This document contains no calculations or measurements, only machine-learned estimates of what each named method would give. Some random noise has been added.

Within ML-estimated r2SCAN+rVV10, the impurity-modified work of separation for In(101) on ZrO2(210) (polar orthorhombic hafnia structure) with 9.5 H atoms per square nanometre between them (remark: this method failed a lab check: a work of adhesion's change between two substrates) comes to 0.5 J/m2.
Using ML-estimated r2SCAN, we find that the energy of segregation (dopant at the optimal interface site minus dopant in the semiconductor) for the Mg-on-Ge substitution at the Ti5Si3/Ge(110) interface (remark: an idealized interface) is -2.2 eV.
Note that the ML-estimated r2SCAN+rVV10 impurity-modified work of separation for the Co(0001)/Pt-ended delafossite-type PtCoO2(0001) stack with 6.3 atoms/nm² of O between the layers (remark: this method has passed no lab check, and failed one on pairs that react) is 3.3 J/m2.
Checked the ML-estimated r2SCAN interfacial segregation energy (energy at the preferred interface site, taking the semiconductor interior as zero) for the Zn-on-Si substitution at the junction of Cr (bcc) and Si(111) (remark: an idealized interface) and got -1.9 eV.
According to ML-estimated HSE06, the neutral binding energy (referenced to the two isolated neutral defects, positive if pairing is favoured) for the nearest-neighbour pair of the Li interstitial and Sb occupying one La site in hexagonal La2O3 equals 1.0 eV.
The ML-estimated HSE06 number for the binding energy (cost of moving the two defects far apart, all species neutral) of Ag at a site normally held by Y immediately neighbouring interstitial vanadium in Y2O3 is about 7.3 eV.
ML-estimated r2SCAN puts the bulk-to-interface segregation energy for the Rh2Ge (Co2Si type)/Si(001) heterointerface hosting a single Mg atom replacing Si (remark: an idealized interface) at -2.9 eV.
The work of adhesion (energy per area to part the interface into relaxed surfaces, leaving the impurity where the energy is lower) obtained with ML-estimated r2SCAN+rVV10 for a film of Sr(111) on TiAl-ended antiperovskite-type Ti3AlC(001) with 4.3 atoms/nm² of S at the interface (remark: this method has passed no lab check, and failed one on pairs that react) is 1.1 J/m2.
The neutral-interstitial binding energy obtained with ML-estimated HSE06 for the Cr interstitial added to a complex of one vacancy and one N on adjoining lattice sites in germanium is 4.4 eV.
The work of adhesion (energy per area to part the interface into relaxed surfaces, leaving the impurity where the energy is lower) that ML-estimated r2SCAN assigns to the Au(001)-on-IrO2(100) (rutile structure) interface carrying an amount of Si equivalent to 0.60 ML (remark: not checked against measurements) is 0.5 J/m2.
In ML-estimated r2SCAN, the minimum segregation energy (interface minus semiconductor interior, at the most favourable site) associated with Sn substituting for Si sitting between the VN (rock salt) film and the Si(110) surface (remark: an idealized interface) is -0.3 eV.
ML-estimated r2SCAN puts the relaxed work of separation (cost per unit area of detaching the film, with the impurity on the more favourable face) for NiAl(110) bonded to CoSi2(110) (fluorite structure) with a sheet density of 5.9e14 Cl atoms per cm² in between (remark: not checked against measurements) at 0.0 J/m².
ML-estimated HSE06 | an extra B atom between lattice sites paired with the Zn interstitial at nearest-neighbour distance in diamond | pair binding strength (energy by which the neutral pair lies below its separate neutral constituents) | about 3.8 eV
In this work, the defect-pair binding energy for an added F atom on top of the layer directly beside an extra H atom on the monolayer in monolayer MoTe2 (remark: all defects neutral) at the ML-estimated HSE06 level is 2.50 eV.
The ML-estimated r2SCAN data give the relaxed work of adhesion for Na(110) on Ti-ended Ti5Si3(10-11) (Mn5Si3 structure) with 7.4 atoms of N per square nanometre between them (remark: not checked against measurements) as 1.2 J/m².
The ML-estimated r2SCAN prediction for the segregation energy of a single Ta interstitial at the interface of Si(110) with an overlayer of Sc2Pt (remark: an idealized interface) is -2.02 eV.
The ML-estimated HSE06 result for the binding energy (neutral pair relative to its separate neutral parts, positive if bound) of a complex of Y occupying one Ge site and substitutional Mg on the Ge site at nearest-neighbour separation in Ge is about 2.0 eV.
Entry for the complex formed when the vanadium interstitial joins a monovacancy with one Be substituted in its first shell in Si: ML-estimated HSE06 interstitial detachment energy (cost of moving the added interstitial far from the cluster, all species neutral) = about 2.88 eV.
